Machine-learning estimates, not calculations

- Pnma PdSi(011)/Cmc2_1 Gd3GaO6(110): estimated r2SCAN+rVV10 (remark: this method failed a lab check: work of separation) W_sep 1.47 J m⁻²
- Fm-3m Ac(111)/Cmcm CrB(111): estimated r2SCAN+rVV10 W_sep 2.96 J m⁻²
- Pm-3m YbIn(100)/Fm-3m Al(111): estimated r2SCAN+rVV10 W_sep 1.92 J m⁻²
- Pm-3m AuZn(100)/Cmcm CaAg(001): estimated r2SCAN+rVV10 W_sep 2.31 J m⁻²